Estimates, from a fitted model

ML-estimated forbidden gap [eV]
La2Ge2Sr2O9: 5.1
BaAgC3S6: 2.6
Pr0.3Lu0.7VO4: 3.5
RbFe0.85Ca0.15O2: 2.5
CaMo2SeO9: 3.3
Ir0.08Ru0.92O2: 0.57
CeHTe0.2S0.8: 1.7
H2S0.98Mo0.02O4: 4.5
Ho2ZrS5: 1.5
Bi0.2Er0.8VO4: 3.1
BrS1.9503N0.0197: 2.3
SrI0.02Br1.98: 6.3
NiO0.81Cl0.19: 3.2
Si0.96Ni0.04: 0.74
SrZnMo2O8 (I4_1/a, tetragonal): 4.0
I-42d Zn0.8Cd0.2GeAs2: 1.0